Estimates, from a fitted model

Columns: ML-estimated formation enthalpy [eV/atom]; ML-estimated highest phonon frequency [cm^-1]; ML-estimated polycrystalline shear modulus [GPa]
IrPt2 | 0.07 190 113
Ni2Se | -0.25 268 40.5
TePbO4 | -1.23 762 34.7
Sr0.25Ba0.75Ru2O6 | -1.57 676 37.2
Rb2TiF6 | -3.44 636 14.1
Zn4P2Se3N10 | -0.16 1296 44.0
Rb2SiCl6 | -1.86 473 6.4
Nb2CuF12 | -2.96 784 14.7
Cs2CuCl0.9Br3.1 | -1.50 279 5.4
GdF2 | -3.83 351 35.0
RbB3CBrO6 | -2.19 1995 19.3
RbFeBr4 | -1.17 270 5.2
Rb3SmF6 | -3.50 412 13.7
YbS3 | -1.36 477 25.8
Li2AgCl3 | -1.62 234 12.2
Nb10SiSe9 | -0.85 365 58
MnSi4 | -0.19 484 118
Li4Zn4Si3O12 | -2.55 939 45.8
PtSn2Cu | -0.37 213 38.5
Ru4Co | 0.05 254 157
RbIBr2 | -1.12 189 4.63
Ti3Co5 | -0.36 333 63
La3Zn3As2P3 | -1.09 305 40.1
Co3O | -0.46 451 61